{"formula": "HfCa₇Mg₃₂O₄₀", "sg": "P4/m, tetragonal", "xc": "ML-r²SCAN+U", "heat of formation [eV/atom]": -3.01}
{"formula": "Zn₄Se₃S", "sg": "R3m, rhombohedral", "case": "substitutional N impurity at the S site (N_S), at the defect's most favorable μ limit", "xc": "ML-r²SCAN with HSE06 band edges", "remark": "further charges may be stable", "defect formation energy at mid-gap [eV]": 1.56}
{"formula": "Au (111)/Mg-terminated cubic perovskite-structured KMgF₃ (001) stack", "xc": "ML-r²SCAN+rVV10 with HSE06 band edges", "φBn [eV]": 5.48}
{"formula": "SnGaPd₂ (110) surface", "sg": "Fm3̄m, cubic", "xc": "ML-RPBE", "OH adsorption energy using the revised PBE functional of Hammer, Hansen and Nørskov [eV]": 0.33}
{"formula": "CsZn₄B₃O₉", "sg": "P2/c, monoclinic", "xc": "ML-DFT (r2SCAN)", "hole eff. mass [m_0]": 5.0}
{"formula": "scheelite-type ReKO₄", "xc": "ML-DFT (r2SCAN)", "electronic part of the relative permittivity (εel)": 2.66}
{"formula": "melt-quenched amorphous W₆₂Pd₂₉Ir₉", "xc": "ML-DFT (r2SCAN)", "remark": "a learned potential made the glass; the modulus is about 15% above a fully relaxed glass's", "modulus of elasticity in tension [GPa]": 179}
{"formula": "Pnma SrCaGe(001) on Fd-3m Ge(110), fit 2", "xc": "ML-r²SCAN+rVV10 with HSE06 band edges", "valence band discontinuity ΔEv (positive if higher in the film) [eV]": -0.31}
{"formula": "V on amorphous HfSiO4", "xc": "ML-DFT (r2SCAN)", "remark": "a learned potential made the glass; this method failed a lab check", "EWF [eV]": 4.08}
{"formula": "Ag₂SO₄", "sg": "Fddd, orthorhombic", "case": "substitutional F impurity at the O site (F_O), at the defect's most favorable μ limit", "xc": "ML-r²SCAN with HSE06 band edges", "remark": "further charges may be stable", "defect formation energy at mid-gap [eV]": 1.27}
{"formula": "SiGeC₂ (102) surface", "sg": "P2/m, monoclinic", "xc": "ML-DFT (r2SCAN)", "VBM depth below vacuum [eV]": 5.17}
{"formula": "K2Sn(NH2)6", "sg": "R-3", "case": "Eu on K's site", "xc": "ML-r²SCAN with HSE06 band edges", "remark": "further charges may be stable", "donor level (+1/0) above Ev [eV]": 3.67}
{"formula": "LaSn₃ (100)/Nb₂O₅ (100) junction", "xc": "ML-r²SCAN+rVV10", "remark": "this method failed a lab check", "W_sep [J m⁻²]": 1.33}
{"formula": "CsLaSe₂O₆", "sg": "C2/c, monoclinic", "xc": "ML-G0W0 with spin-orbit coupling", "estimated energy band gap [eV]": 6.70}
{"formula": "Ga₂Te₃", "sg": "Fd3̄, cubic", "case": "Ga monovacancy (V_Ga), at the defect's most favorable μ limit", "xc": "ML-r²SCAN+rVV10 with HSE06 band edges", "remark": "further charges may be stable", "defect formation energy at mid-gap [eV]": 0.90}
{"formula": "LaPTe (110) surface", "sg": "Pnma, orthorhombic", "xc": "ML-DFT (r2SCAN)", "VBM depth below vacuum [eV]": 4.40}
{"formula": "Sc₂Ni₄Ge₇Rh₈", "sg": "P6̄, hexagonal", "xc": "ML-DFT (r2SCAN)", "estimated energy band gap [eV]": 0.00}
{"formula": "CuCd2BS4", "sg": "Pmn21", "case": "(210) surface", "xc": "ML-DFT (r2SCAN)", "surface energy σ [J m⁻²]": 0.36}
{"formula": "Tl (0001)/1L-MoSe₂ contact", "xc": "ML-r²SCAN+rVV10", "Wad (unrelaxed) [J m⁻²]": 0.48}
{"formula": "CaTe (100)/SrTe (100) junction", "xc": "ML-r²SCAN+rVV10", "remark": "this method failed a lab check", "W_sep [J m⁻²]": 0.60}
{"formula": "Rb₃BAs₂ (111̄) surface", "sg": "C2/c, monoclinic", "case": "from the bulk band edges", "xc": "ML-hybrid DFT (HSE06)", "VBM depth below vacuum [eV]": 3.19}
{"formula": "TaTiLaN₄", "sg": "Pbca, orthorhombic", "xc": "ML-DFT (r2SCAN)", "modulus of rigidity [GPa]": 85}
{"formula": "Ca₂ZnN₂ (001)/Ag₂BaSnSe₄ (001) heterostructure", "xc": "ML-r²SCAN+rVV10 with HSE06 band edges", "valence band discontinuity ΔEv (positive if higher in the film) [eV]": 0.26}
{"formula": "wurtz-stannite GaCd₂AgS₄", "case": "substitutional Mn impurity at the Ga site (Mn_Ga)", "xc": "ML-r²SCAN with HSE06 band edges", "remark": "further charges may be stable", "donor level (+1/0) above Ev [eV]": 0.46}